Task: estimate the ML-r2SCAN+U+rVV10 result for CrCs2Br5 (space group Cm, no. 8).
Answer: electron effective mass 4 m_e

Task: estimate the ML-r2SCAN+rVV10 result for C7H6BFO3 (space group P-1, no. 2).
Answer: formation energy -0.7 eV/atom

Task: estimate the ML-r²SCAN result for a W6LaS8(10-11) slab (space group R-3, no. 148).
Answer: work function 4.1 eV

Task: estimate the ML model of a dielectric-dependent hybrid + SOC result for K0.5Na0.5Ta0.25Nb0.75O3/BiLuO3 on GdScO3(001) (remark: this method failed a lab check).
Answer: electron barrier from the first layer into the second 1.5 eV

Q: What does ML-HSE give for Y0.5Si0.26Mg0.24O1.51 glass (remark: a learned potential made the glass)?
A: The predicted gap with tail states is 5.3 eV.

Task: estimate the ML-r²SCAN result for NiP/AlGaN2(000-1).
Answer: interface energy 1.7 J/m²

Task: estimate the ML-r2SCAN+rVV10 result for Fe as a dilute alloying solute in Sn (tin) (space group R-3m, no. 166).
Answer: heat of solution from its element 2.0 eV

Task: estimate the ML-r2SCAN+D3 result for As37Ga9Se49Te5 glass (remark: a learned potential made the glass).
Answer: formation energy -0.1 eV/atom

Task: estimate the ML-r2SCAN with hybrid band edges result for an a-Sr0.8Ga0.2O1.1 gate dielectric on SiGe3 (remark: a learned potential made the glass; this method failed a lab check).
Answer: electron barrier 1.5 eV

Q: What does ML-r²SCAN give for Ti2Ga3 on Ga2AsSb(001)?
A: The interface energy is 0.8 J/m².

Task: estimate the ML-RPBE result for a NpSm3N4(001) slab (space group P2/c, no. 13).
Answer: adsorption energy of O by RPBE -0.8 eV

Q: What does ML-r²SCAN give for the (10-14) surface of RbSn2(AsO4)3 (space group R-3c)?
A: The ionization potential is 6.9 eV.